Estimated by a model fitted to DFT

3C-SiC, vacancy-assisted diffusion of substitutional tungsten on carbon sites, +1 charge state by surrogate hybrid DFT (HSE06) → migration barrier 5.22 eV